Estimates for ideal, clean interfaces

We ran surrogate r2SCAN+rVV10 on I41md NbP(001) on Cmcm CaAg(001) and found that its separation work is 2.26 J/m².
When TiRu(110)/Pd3S(001) is calculated with surrogate r2SCAN+rVV10, the separation work is 3.54 J/m².
When BaCu4S3(011)/Bi2Al4O9(010) is calculated with surrogate r2SCAN+rVV10, the separation work is 0.24 J/m².
We ran surrogate r2SCAN+rVV10 on PdSe2(001)/ZrOS(100) and found that its separation work is 0.87 J/m².